Within ML-r²SCAN with HSE06 band edges, the point defect N_{O} in monoclinic MnInPu₂O₈ (C2/c) (remark: further charges may be stable) is found to have a transition level above valence band (0/-1) of 1.38 eV.
Within ML-DFT-r2SCAN, Al2Ge2BiRh3 (P-4) is found to have a plasma frequency of 3.27 eV.
amorphous Si83Ta14Mg3 oxynitride with 36% N was studied in ML-DFT-r2SCAN (remark: a learned potential made the glass), where its formation energy equals -2.13 eV/atom.
Within ML-r²SCAN with HSE06 band edges, the point defect Al_{Ga} in monoclinic Sr₆Y₂Ga₄O₁₅ (C2) (remark: further charges may be stable) is found to have a transition level above valence band (0/-1) of 5.22 eV.
Within ML-r²SCAN+rVV10, CuZn(110) on MgF2(110) (rutile structure) (remark: this method failed a lab check) is found to have a work of separation of 0.48 J/m².
Within ML-r²SCAN+rVV10, rhombohedral Lu₂Ca₂Si₂Te (R3̄m) is found to have a formation energy of -0.92 eV per atom.
the (110) triclinic ReBi₂SbN₄(TeN₃)₂ surface (P1̄) was studied in ML-DFT-r2SCAN, where its ionization energy equals 5.34 eV.
Within ML-r²SCAN+rVV10, cubic NbN (100) on top of cubic Si (100) (remark: this method failed a lab check) is found to have a work of separation of 1.76 J/m².
Within ML-r²SCAN+rVV10, cubic YIr₂ (111) on top of orthorhombic Pd₂B (101), fit 4 (remark: this method failed a lab check) is found to have a work of separation of 3.61 J/m².
Within ML-HSE06+D3, CdHgW2Se2S4 (R3m) (remark: without LO-TO splitting) is found to have a highest zone-center phonon of 427 cm⁻¹.
Within ML-r²SCAN+rVV10 with HSE06 band edges, rutile-structured GeO₂ (110) covered by CuPd (110) is found to have an electron barrier of 0.83 eV.
Within ML-r²SCAN+U and HSE06, orthorhombic K₂MoF₅ (Pnma) is found to have a static dielectric constant of 6.13.
Within ML-HSE06 + SOC, the SiGe (Ge fraction 0.875)/InAlP (In fraction 0.5) interface on GaAs(001) (remark: this method failed a lab check) is found to have a hole barrier from the first layer into the second of 1.24 eV.
Within ML-r²SCAN+rVV10, amorphous (TiO₂)₀.₃₈₂(Nb₂O₅)₀.₁₈₄(GeO₂)₀.₃₀₃(La₂O₃)₀.₁₃₂ (remark: a learned potential made the glass) is found to have a density of 4.74 g/cm³.
cubic Mg₂Cu (Fm3̄m) was studied in ML-DFT-r2SCAN (remark: without LO-TO splitting), where its highest zone-center phonon equals 252 cm⁻¹.
Within ML-r²SCAN+rVV10 with HSE06 band edges, tetragonal NdOCl (001) grown on monoclinic TiS₃ (001) (remark: 4f levels left out) is found to have a valence offset (film less substrate) of -2.02 eV.
Al0.25Ga0.75As/Hg0.0625Zn0.9375Se on GaAs(001) was studied in ML-HSE06 + SOC (remark: this method failed a lab check), where its hole barrier from the first layer into the second equals 0.68 eV.
Within ML-r²SCAN+rVV10, Al(111) on WO3(001) (monoclinic tungsten trioxide structure) (remark: this method failed a lab check) is found to have a work of separation of 1.32 J/m².
Within ML-r²SCAN+rVV10 with HSE06 band edges, a film of cubic LaSn₃ (100) on rhombohedral TlBiS₂ (011̄2) (remark: this method failed a lab check) is found to have an electron barrier of -0.51 eV.
Within ML-r²SCAN+rVV10 with HSE06 band edges, Zn vacancy in ZnSe (P63mc) (in the growth that favours it most) (remark: further charges may be stable) is found to have a formation energy with Fermi level in mid gap of 0.95 eV.
crystalline Zr3NbN4 on amorphous ZrO2 with 7 O/nm² between them was studied in ML-DFT-r2SCAN (remark: a learned potential made the glass), where its unrelaxed work of separation equals 5.01 J/m².
monolayer SnSe on ZrSiSe was studied in ML-r²SCAN+rVV10 with HSE06 band edges (remark: this method failed a lab check), where its electron barrier equals 1.40 eV.
Within ML-G0W0 with spin-orbit coupling, K2Sc3InSe6 (C2/m) is found to have a predicted band gap of 1.82 eV.
La2Cr2Te8Rh6Pb3 (Cmce) was studied in ML-r²SCAN+rVV10, where its predicted band gap equals 0.00 eV.